Estimates from a network trained on simulations for materials that may not exist

When the (010) surface of Ba7B4Se13 (C2/c) (from the bulk band edges) is calculated with ML-r²SCAN+rVV10, the valence band maximum below the vacuum level is 4.4 eV.